Surrogate-model predictions

We ran ML-estimated r2SCAN+rVV10 on Pm-3m FeRh(100) on Fm-3m KCl(110) (remark: this method failed a lab check: work of separation) and found that its W_sep is 0.88 J/m². When orthorhombic CuTe (001) on a cubic Rb2O (110) substrate is calculated with ML-estimated r2SCAN+rVV10 (remark: this method failed a lab check: work of separation), the W_sep is 0.5 J/m². We ran ML-estimated r2SCAN+rVV10 on P6322 Ni3N(0001) on P-3m1 CaI2(0001) (remark: this method failed a lab check: work of separation) and found that its W_sep is 0.41 J/m². When L21 Co2FeAl (100) on an AlB2-type ThNi2 (10-11) substrate is calculated with ML-estimated r2SCAN+rVV10, the W_sep is 3.85 J/m². We ran ML-estimated r2SCAN+rVV10 on hexagonal WN (10-10) on a cubic LaNi2 (100) substrate and found that its W_sep is 2.59 J/m². When cubic LaZn (110) on a cubic SrN2O6 (100) substrate is calculated with ML-estimated r2SCAN+rVV10 (remark: this method failed a lab check: work of separation), the W_sep is 1 J/m². When cubic MgAu (100) on an orthorhombic Zr3AlN (001) substrate is calculated with ML-estimated r2SCAN+rVV10, the W_sep is 3.07 J/m². When orthorhombic Pb3O4 (110) on an orthorhombic K2PtS2 (011) substrate is calculated with ML-estimated r2SCAN+rVV10, the W_sep is 0.78 J/m². When Fe (110) on a SiO2 (0001) (quartz structure) substrate is calculated with ML-estimated r2SCAN+rVV10 (remark: this method failed a lab check: a work of adhesion's change between two substrates), the W_sep is 0.37 J/m². We ran ML-estimated r2SCAN+rVV10 on Pnma Ir2Si(100) on P63/mmc Ru(10-11) and found that its W_sep is 4.84 J/m². We ran ML-estimated r2SCAN+rVV10 on rock-salt PaAs (100) on an orthorhombic ScGe (001) substrate and found that its W_sep is 1.46 J/m². When Na (110) on a MoB (110) (α-MoB type) substrate is calculated with ML-estimated r2SCAN+rVV10 (remark: this method has passed no lab check, and failed one on pairs that react), the W_sep is 1.53 J/m².